# Predictions of a model fitted to DFT (not simulated directly)

| crystal | functional | remark | unrelaxed work of separation [J/m²] |
|---|---|---|---|
| crystalline Pt3Tc on amorphous Al2O3 | ML-r²SCAN | a learned potential made the glass | 1.56 |